Every entry in this file is a machine-learned estimate of what the listed functional would return, not a calculated or measured result. Some random noise has been added.

The ML-predicted hybrid DFT (HSE06) data give the trapping energy (energy released when the neutral cluster binds one more neutral interstitial) for the defect in diamond-cubic Ge (Fd-3m) made by adding the F interstitial to a vacancy with four Al on neighbouring lattice sites as about 3.3 eV.
The interstitial trapping energy (energy before capture minus energy after, neutral charge states throughout) obtained with ML-predicted hybrid DFT (HSE06) for the complex formed when the Nb interstitial joins the vacancy-dopant cluster N2V in diamond-cubic germanium is 4.4 eV.
The ML-predicted hybrid DFT (HSE06) number for the binding energy (positive if they attract) (between neutral defects) of the Li_Ge–In_Ge complex in germanium is about 1.2 eV.
[ML-predicted hybrid DFT (HSE06)] The binding energy (neutral pair from neutral constituents, energy released on pairing) for Pd on Si's site next to Zr on Si's site in diamond cubic Si (Fd-3m) is 1.5 eV.
Turning to the Sn–Hf complex (Sn_Ge–Hf_i) in Ge (germanium), the ML-predicted hybrid DFT (HSE06) binding energy of the complex (neutral defects, positive = bound) amounts to 0.54 eV.
ML-predicted hybrid DFT (HSE06) predicts the overall cluster binding energy (all species neutral, positive when more stable than the fully separated parts) for a vacant site bordered by three N and one Zn in substitutional positions in Ge to be about 6.2 eV.
Property: incremental binding energy (separate cluster and interstitial minus the combined complex, all neutral); system: the defect in Si made by adding interstitial B to a vacancy whose nearest neighbours include three In; ML-predicted hybrid DFT (HSE06) value: 3.62 eV.
At the ML-predicted hybrid DFT (HSE06) level, the Eb (energy cost of separating the pair) for neutral defects for the As-B pair (As_Si–B_i) in zinc blende GeSi (F-43m, #216, an ordered alloy) is 0.6 eV.
Note on the Cd_{Ge}–Au_{Ge} complex in zinc-blende SiGe (#216, ordered arrangement of the alloy atoms): association energy for neutral defects (isolated defects minus complex) with ML-predicted hybrid DFT (HSE06) is about 0.5 eV.
For the complex formed by chromium substituting for silicon and interstitial fluorine in zinc-blende SiGe (alloy in an ordered configuration), ML-predicted hybrid DFT (HSE06) gives the binding energy of the complex (neutral pair from neutral constituents, positive if bound) as 1.6 eV.
Property: sequential binding energy (energy with which the preformed neutral cluster holds one further neutral interstitial); system: the Mo_i defect attached to the In2V cluster in Si; ML-predicted hybrid DFT (HSE06) value: 1.9 eV.
As for the H interstitial bound to the dopant-decorated vacancy Te3V in germanium, the attachment energy (one extra neutral interstitial joining a neutral cluster, positive if bound) with ML-predicted hybrid DFT (HSE06) comes out at about 2.13 eV.
For reference, the ML-predicted hybrid DFT (HSE06) binding energy of the complex (neutral pair from neutral constituents, energy released on pairing) for the As-Ru pair (AsSi–RuSi) in diamond cubic silicon (Fd-3m, no. 227) is 1.5 eV.
According to ML-predicted hybrid DFT (HSE06), the binding energy (positive = bound) for neutral defects for the Cᵢ–Clᵢ pair in germanium equals about 1.0 eV.
Property: binding energy (neutral pair from neutral constituents, positive if bound); system: Co on Ge's site next to interstitial S in zinc-blende SiGe (F-43m, an ordered alloy); ML-predicted hybrid DFT (HSE06) value: about 1.15 eV.
Estimated binding energy for neutral defects (positive means attraction) for the Zr–La complex (Zr_{Si}–La_{Si}) in Si-I (ML-predicted hybrid DFT (HSE06)): 2.8 eV.
